CsC7Te [R-3] was studied in ML-DFT-r2SCAN, where its electron-phonon resistivity at 300 K equals 11.8 uOhm cm.
a Ca2LaZn(131) slab [Cmcm] was studied in ML-DFT-r2SCAN, where its surface formation energy equals 0.67 J/m^2.
Within ML-DFT-r2SCAN, Fe8AgP3Pd4 [P4/mmm] is found to have an enthalpy of formation of -0.19 eV per atom.
Cs2ZnMnF6 [Fm-3m] was studied in ML-r2SCAN+U+rVV10 and HSE06, where its static dielectric constant ε_0 equals 8.9.
Within ML-r2SCAN+rVV10, P-copper tungsten sulfide is found to have a valence-band hole effective mass of 1.21 m₀.
Within ML-DFT-r2SCAN, a Rh2RuSb(111) slab [I4/mmm] is found to have a surface formation energy of 1.66 J/m^2.
Within ML-r2SCAN+rVV10, NiCo3S4 [P-3m1] is found to have an elastic shear modulus of 58 GPa.
A Ni dopant on an Y site in Y3SbS6 [Cmc21] was studied in ML-DFT-HSE06 (remark: further charges may be stable), where its (+/0) donor level above the valence band equals 0.01 eV.
Pb2Sc4HfO12 [P1] was studied in ML-DD-RSH-CAM with spin-orbit coupling, where its estimated band-gap energy equals 4.30 eV.
Within ML-DFT-r2SCAN, KSmCdSe3 [Cmcm] is found to have an elastic shear modulus of 13.9 GPa.
Within ML-DFT-r2SCAN, a Nb6VRh(110) slab [Pm-3] is found to have an electron work function of 3.85 eV.
Within ML-DFT-r2SCAN, the (10-11) surface of Ga2Se [P-3m1] is found to have an electron work function of 4.23 eV.